Machine-learning estimates, not calculations

With ML-r2SCAN+rVV10, we obtain for TaNi3 (010) on a palladium silicide (10-10) substrate a work of separation per unit area of 4.15 J m-2.
Calculations on Sc3InN (110) on a germanium (110) substrate with ML-r2SCAN+rVV10 (remark: this method failed a lab check: work of separation) yield a work of separation per unit area of 2.36 J m-2.
With ML-r2SCAN+rVV10, we obtain for magnesium germanide (111) on a lead telluride (111) substrate a work of separation per unit area of 0.81 J m-2.
Calculations on Ag(001) on Ta3N5(110) (pseudobrookite structure) with ML-r2SCAN+rVV10 (remark: this method failed its lab check) yield an interface separation energy of 1.1 J m-2.
With ML-r2SCAN+rVV10, we obtain for Fm-3m CaTe(100) on Pm-3m Ca3PN(100) a work of separation per unit area of 1.02 J m-2.
With ML-r2SCAN+rVV10, we obtain for VIr3 (111) on a BaMg2As2 (0001) substrate (remark: this method failed a lab check: work of separation) a work of separation per unit area of 1.84 J m-2.
Calculations on triiron aluminide (110) on a rubidium hexachlorotellurate (110) substrate with ML-r2SCAN+rVV10 (remark: this method failed a lab check: work of separation) yield a work of separation per unit area of 1.65 J m-2.
With ML-r2SCAN+rVV10, we obtain for ruthenium aluminide (110) on a titanium monosilicide (001) (FeB structure) substrate (remark: this method has passed no lab check, and failed one on pairs that react) an interface separation energy of 3.8 J m-2.